Surrogate-model predictions (not simulated directly)

According to ML-r²SCAN+rVV10, Ba₃AlTe₃SeBr (P1̄, triclinic) has an electron effective mass m* of 0.7 m_e.
According to ML-r²SCAN+rVV10, a Sr₃GeS₄(021) slab (Pmmm, orthorhombic) has a valence band maximum below the vacuum level of 4.3 eV.
At the ML-r2SCAN level, a Mo₄GaSnC₂(0001) slab (P6̄m2, hexagonal) shows a vacuum work function of 4.8 eV.
According to ML-r²SCAN+rVV10, BaGe₃Se₄ (Pm, monoclinic) has a hole effective mass of 0.6 m_e.
At the ML-r²SCAN+rVV10 with HSE06 band edges level, Os(0001) on BaO-ended BaZrO3(001) (cubic perovskite structure) shows an n-SBH of 2.4 eV.
At the ML-r²SCAN+rVV10 with HSE06 band edges level, Pnma Ca2Si(001) on P41212 TeO2(100) shows a ΔE_v (Ca₂Si relative to TeO₂) of 2.8 eV.
According to ML-r2SCAN, the (100) surface of Sr3As5 (Cmcm) has a vacuum work function of 3.5 eV.
According to ML-r²SCANh, Ga₃AsTeSe₂ (Cm, monoclinic) has an ε_∞ of 8.
According to ML-r2SCAN, Y₆C₂NSe₃ (C2/m, monoclinic) has a bulk modulus B of 106 GPa.
At the ML-r²SCAN+rVV10 level, Sr₄Li₉Ca₂Pa₃S₁₈ (P1, triclinic) shows an electron effective mass m* of 22 m_e.
According to ML-r²SCAN+rVV10, a RbPaSb₂(0001) slab (R3̄m, rhombohedral) has a valence band maximum below the vacuum level of 1.8 eV.
According to ML-r2SCAN, a Sc₂TaIr₉(111) slab (P4/mmm, tetragonal) has a vacuum work function of 4.5 eV.